compound  theory  remark  result
amorphous W83Zr6B11 alloy (at.%)  ML-DFT-r2SCAN  a learned potential made the glass  density 16.54 g/cm³
a-Si13As17Te28S42 (at.%)  ML-r2SCAN+rVV10  a learned potential made the glass  formation energy -0.22 eV/atom